Within ML-r2SCAN+rVV10, P63/mmc V2AlC(0001) on Pmn21 Cu2CdSiS4(110) is found to have a shortest distance across of 2.30 Å.

Within ML-r2SCAN shifted to the HSE06 gap, FInNaO$_4$P in C2/c is found to have a birefringence at 589 nm of 0.0222.

K2Mn2O5 in I-42d was studied in ML-r2SCAN+U, where its largest atomic moment equals 2.48 μB.

CoH$_3$Ho in Cmcm was studied in ML-DFT-r2SCAN (remark: 4f moments left out), where its largest atomic moment equals 1.19 μB.